At the ML-r2SCAN level, NbRh3 (#221) shows a resistivity ρ at 300 K of 8 μΩ·cm.
At the ML-r2SCAN level, a (11-1)-oriented surface of Na7Ti2Ge6Rh3O24 (#15) shows a valence band maximum below the vacuum level of 4.6 eV.
According to ML-r2SCAN, Rb2MgHgF6 (#225) has a conduction-band effective mass of 0.6 m₀.
According to ML-r²SCAN+rVV10 with HSE06 band edges, the tetragonal Sn(110)/tetragonal Si3Ge(110) [diamond structure (100)] interface (remark: this method failed a lab check) has a Schottky barrier Φn of 0.5 eV.
According to ML-r2SCAN, Y12Pt5Zn (#71) has a ΔEf of -0.8 eV per atom.
According to ML-r²SCAN+rVV10, the trigonal Sm2O2S(0001)/rhombohedral AlF3(10-14) interface (remark: this method failed a lab check) has a separation work of 1.3 J m⁻².
At the ML-r2SCAN level, Tl2ZnF4 (#139) shows a predicted E_gap of 3.8 eV.
According to ML-r2SCAN, RuAl on β-Ga2O3(001) has an interface energy of 0.0 J m⁻².
According to ML-HSE06, NpAs2ClO8 (#12) has a predicted E_gap of 2.4 eV.
According to ML-r²SCAN+rVV10, C2H2N10Rb2 (P21/c) has a bulk modulus of 24 GPa.
According to ML-RPBE, the (110) surface of MnNiZn2 (Fm-3m) has a RPBE-calculated carbon adsorption energy ΔE_C* of 2.5 eV.
According to an ML model of a dielectric-dependent hybrid with spin–orbit coupling, the PbZrO3/Ba0.5Sr0.5ZrO3 interface on LaAl0.5Ga0.5O3(001) (remark: this method failed a lab check) has a valence band offset Ev(PbZrO3) − Ev(Ba0.5Sr0.5ZrO3) of 1.3 eV.